Task: estimate the ML-DFT-r2SCAN result for a-HfO2 covered by V3Sc, interfacial oxygen 4.5 nm⁻² (remark: a learned potential made the glass; this method failed a lab check).
Answer: effective work function 3.49 eV

Q: What does ML-r²SCAN+rVV10 give for the MgTe (11-20)/Nb2O5 (100) interface (remark: this method failed a lab check)?
A: The work of separation is 0.61 J/m².

Task: estimate the ML-DFT-PBEsol result for the (107) facet of ScSi2 (I41/amd).
Answer: surface energy 1.15 J/m2

Task: estimate the ML-DFT-r2SCAN result for dilute-limit Sb incorporation in Re (P63/mmc).
Answer: heat of solution from its element 1.67 eV